Estimated by a model fitted to DFT

P3121 AlPO4(10-10) on P63/mmc BaNiO3(10-10)
functional: surrogate r2SCAN+rVV10
separation work: 1 J/m²

Pm-3m LiTl(110) on Cmc21 BaZnF4(010)
functional: surrogate r2SCAN+rVV10
remark: this method failed a lab check: work of separation
separation work: 0.7 J/m²